Ti₃Pt₂GeInSn₂ [Imm2] by ML-DFT-HSE06 => estimated electronic band gap 0.67 eV
Ru₂OsZn₃ [P6₃/mmc] by ML-r²SCAN, from the Fermi surface => direction-averaged plasma frequency 4.42 eV
HfGe₂O₆ [C2/c] by ML-DFT-r2SCAN => total (electronic + ionic) dielectric constant 9.1
Ce4B8OsRuRh8 [Fmmm] by ML-DFT-r2SCAN => estimated electronic band gap 0.00 eV